Estimates from a network trained on simulations (not simulated directly)

ML-r²SCAN+rVV10 gives rhombohedral Bi2Sn3Te6 in R-3m, rhombohedral an estimated energy gap of 0.40 eV. ML-r2SCAN meta-GGA gives orthorhombic Mg3MnPt4 in Pmma, orthorhombic an estimated energy gap of 0.00 eV. ML-r²SCAN+rVV10 gives triclinic Bi2NiS6Si in P1, triclinic an estimated energy gap of 0.89 eV. ML-r2SCAN meta-GGA predicts that trigonal ordered Hf3Zr1.5Ti1.5AlBi2 in P-3, trigonal has an estimated energy gap of 0.00 eV. ML-r2SCAN meta-GGA gives rhombohedral Au5Mg16P3 in R-3m, rhombohedral an estimated energy gap of 0.00 eV. ML-r2SCAN meta-GGA gives orthorhombic Au6Mg5Pt in Immm, orthorhombic an estimated energy gap of 0.00 eV. ML-r²SCAN+rVV10 predicts that monoclinic AgLaSr2Te4 in P2/m, monoclinic has an estimated energy gap of 0.97 eV. ML-r²SCAN+rVV10 predicts that orthorhombic GaMg2N4Sb in Pmn21, orthorhombic has an estimated energy gap of 1.83 eV. ML-r2SCAN meta-GGA gives hexagonal Ba16Ga12IrRh3 in P-6m2, hexagonal an estimated energy gap of 0.00 eV. ML-r2SCAN meta-GGA predicts that LaRh4Zn8 in I4/mmm has an estimated energy gap of 0.00 eV. ML-r²SCANh gives HgZnTe2 in P-4m2 an estimated energy gap of 1.00 eV. ML-r2SCAN meta-GGA predicts that tetragonal Si5Ti11 in I422, tetragonal has an estimated energy gap of 0.00 eV.